A fitted model's guesses:

At the ML-DFT (r2SCAN) level, B3C3N2 (space group P-4m2) shows an estimated band gap of 0.1 eV.